fluorite-type YbH₂ / ML-DFT-PBEsol / elastic shear modulus 45.5 GPa
Sc₃Se (#82) / ML-r²SCAN+rVV10 / elastic shear modulus 42.0 GPa
Ca5Ni2 (R-3m) / ML-DFT-r2SCAN / elastic shear modulus 12.8 GPa
Bi2Sn2O5 (P-4m2) / ML-r²SCAN+rVV10 / elastic shear modulus 20.4 GPa
LuCu₆In₄GaO₁₂ (#162) / ML-DFT-r2SCAN / elastic shear modulus 41.3 GPa
SrLaSi₂As₂ (#164) / ML-DFT-r2SCAN / elastic shear modulus 31.4 GPa
CsBaAl₃Si₂ (#160) / ML-DFT-r2SCAN / elastic shear modulus 28.3 GPa
BaAuAl₆ (#123) / ML-DFT-r2SCAN / elastic shear modulus 47.1 GPa
ThAl2Co3Sb4 (C2) / ML-DFT-r2SCAN / elastic shear modulus 65 GPa
BaAgBiSbAu (#160) / ML-r²SCAN+rVV10 / elastic shear modulus 18.6 GPa
LaYGaCu₂Rh₃ (#38) / ML-DFT-r2SCAN / elastic shear modulus 43.1 GPa
Ca₃LaTi₄N₈ (#35) / ML-DFT-r2SCAN / elastic shear modulus 65 GPa